Machine-learning estimates for known or invented materials (not simulated directly).

ML-r²SCAN predicts that CaLa2Si2 in P4/mbm has a predicted band gap of 0.00 eV. ML-r²SCAN gives KTlPuF6 in P-31c a predicted band gap of 1.39 eV. ML-r2SCAN+U predicts that Ag3LiO4 in I-42m has a predicted band gap of 0.00 eV. ML-r²SCAN predicts that In6AlGa2 in Imm2 has a predicted band gap of 0.00 eV. ML-r²SCAN gives Hf2Sc3NiB12 in P4mm a predicted band gap of 0.00 eV. ML-r²SCAN predicts that Zn2Ni3Si4 in P21/c has a predicted band gap of 0.00 eV. ML-r²SCAN gives Y6Sc6V8C19 in C2/c a predicted band gap of 0.00 eV. ML-r²SCAN predicts that Zr9ZnCoNi4Ag in F-43m has a predicted band gap of 0.00 eV. ML-r2SCANh gives Sr2LuGaSe5 in Cmc21 a predicted band gap of 2.22 eV. ML-rev-vdW-DF2 gives Y7PtS5 in P1 a predicted band gap of 0.00 eV. ML-r²SCAN predicts that Sr3Ta2Zn2Au2S2 in P-3m1 has a predicted band gap of 0.00 eV. ML-r²SCAN gives Ca3Zn4Ga4 in Immm a predicted band gap of 0.00 eV. ML-r2SCAN+rVV10 predicts that PtIrBr7 in P-1 has a predicted band gap of 0.99 eV. ML-r²SCAN gives TiNb2Rh9 in P4/mmm a predicted band gap of 0.00 eV. ML-r²SCAN gives Co2CuGe3 in C2/m a predicted band gap of 0.00 eV. ML-r2SCAN+rVV10 predicts that Si3Sn3Ge2Te8 in Pm has a predicted band gap of 0.09 eV. ML-r²SCAN predicts that BeNb3O6 in Cmc21 has a predicted band gap of 0.00 eV. ML-r2SCAN+U gives CrNiBiO4 in Immm a predicted band gap of 1.64 eV. ML-r2SCAN+U gives MgLa3Mn4O12 in Pm a predicted band gap of 0.00 eV. ML-r²SCAN gives Y2Au3Ga in Pmm2 a predicted band gap of 0.00 eV. ML-r2SCAN+rVV10 predicts that La5Y5InBiS8 in I4/m has a predicted band gap of 0.00 eV. ML-r2SCAN+rVV10 gives AgAuIn2O4 in R-3m a predicted band gap of 0.09 eV. ML-r²SCAN predicts that K6Ir2Pd in P-31m has a predicted band gap of 0.00 eV. ML-optB86b-vdW predicts that Hf2Zr3Sc2TiAs4 in Amm2 has a predicted band gap of 0.00 eV.